Output of a DFT surrogate for known or invented materials (not calculations)

| crystal | symmetry | system | method | surface energy [J/m²] |
|---|---|---|---|---|
| Cu2CdGa2Se5 | Pc | (10-3) face | ML-DFT (r2SCAN) | 0.39 |
| U3Re3Se4S4Cl2 | Pnma | (101) face | ML-DFT (r2SCAN) | 0.52 |